Machine-learning estimates, not calculations

Formula  Functional  Remark  Separation work [J/m^2]
FeNi(001) (P4/mmm) on top of Ti2Se(100) (Pnnm)  ML-r2SCAN+rVV10  -  3.8
CuAl2(211) (I4/mcm) on top of Co2MnSn(100) (Fm-3m)  ML-r2SCAN+rVV10  -  4
CaO2H2(0001) (P-3m1) on top of TlF(001) (Pbcm)  ML-r2SCAN+rVV10  -  0.3
P63/mmc Hf2S(10-10) on Fm-3m Ni(110)  ML-r2SCAN+rVV10  -  4.1
BAs(110) (F-43m) on top of ZrSiO4(110) (I41/amd)  ML-r2SCAN+rVV10  -  0.5
Pd(100) (Fm-3m) on top of ZnIn2Te4(100) (I-4)  ML-r2SCAN+rVV10  this method failed a lab check: work of separation  2
Mo3Si(110) (Pm-3n) on top of MgWO4(010) (P2/c)  ML-r2SCAN+rVV10  this method failed a lab check: work of separation  1.4
PdAs2(100) (Pa-3) on top of MgS(100) (Fm-3m)  ML-r2SCAN+rVV10  this method failed a lab check: work of separation  0.4